# Learned estimates of DFT results for real and hypothetical materials (not first-principles results)

When a film of Ni5Ga3 on InGaP2 (001) is calculated with ML-r2SCAN meta-GGA, the interface energy per unit area is 0.74 J m⁻². We ran ML-r2SCAN meta-GGA on a film of PdTe on SiGe (110) and found that its interface energy per unit area is 0.40 J m⁻². We ran ML-r2SCAN meta-GGA on a film of MgAg on O-terminated diamond (111) and found that its interface energy per unit area is -4.69 J m⁻². We ran ML-r2SCAN meta-GGA on a film of Ta2B on Si (110) and found that its interface energy per unit area is 1.09 J m⁻². We ran ML-r2SCAN meta-GGA on HfGa3 on InGaP2(001) and found that its interface energy per unit area is 0.62 J m⁻². When ZrNi2Si2 on InGaP2(001) is calculated with ML-r2SCAN meta-GGA, the interface energy per unit area is 0.59 J m⁻². When a film of TiIr3 on AlSb (110) is calculated with ML-r2SCAN meta-GGA, the interface energy per unit area is 0.59 J m⁻². We ran ML-r2SCAN meta-GGA on a film of Ni5Ga3 on AlN (0001) and found that its interface energy per unit area is 2.14 J m⁻². We ran ML-r2SCAN meta-GGA on Ru on F-terminated diamond(111) and found that its interface energy per unit area is -2.40 J m⁻². We ran ML-r2SCAN meta-GGA on YIn3 on InGaP2(110) and found that its interface energy per unit area is 0.26 J m⁻². We ran ML-r2SCAN meta-GGA on YB12 on GaAs(001) and found that its interface energy per unit area is 1.61 J m⁻². When Ti5Sn3 on GaN(0001) is calculated with ML-r2SCAN meta-GGA, the interface energy per unit area is -0.17 J m⁻². When a film of ErH2 on ZnO (000-1) is calculated with ML-r2SCAN meta-GGA, the interface energy per unit area is -5.36 J m⁻². When a film of Nb2AlC on AlGaN2 (0001) is calculated with ML-r2SCAN meta-GGA, the interface energy per unit area is -0.69 J m⁻². When a film of ZrC on In2AsP (001) is calculated with ML-r2SCAN meta-GGA, the interface energy per unit area is 0.24 J m⁻². We ran ML-r2SCAN meta-GGA on a film of YNi3 on GaN (000-1) and found that its interface energy per unit area is 0.95 J m⁻². When a film of Hf2Ga on Ge (111) is calculated with ML-r2SCAN meta-GGA, the interface energy per unit area is 0.21 J m⁻². We ran ML-r2SCAN meta-GGA on VNi2 on BAs(001) and found that its interface energy per unit area is 1.16 J m⁻². We ran ML-r2SCAN meta-GGA on a film of ScRe2 on AlN (0001) and found that its interface energy per unit area is 1.83 J m⁻². We ran ML-r2SCAN meta-GGA on VGe2 on GaN(10-10) and found that its interface energy per unit area is 1.64 J m⁻². When a film of Ta3B4 on AlGaN2 (000-1) is calculated with ML-r2SCAN meta-GGA, the interface energy per unit area is 1.14 J m⁻². When a film of VNi2 on Si (111), with La segregation is calculated with ML-r2SCAN meta-GGA, the interface energy per unit area is -0.42 J m⁻². We ran ML-r2SCAN meta-GGA on ScPd2Ga on Si(001), with segregated Ti and found that its interface energy per unit area is 0.36 J m⁻². When a film of Ru2Si on BAs (110) is calculated with ML-r2SCAN meta-GGA, the interface energy per unit area is 1.27 J m⁻².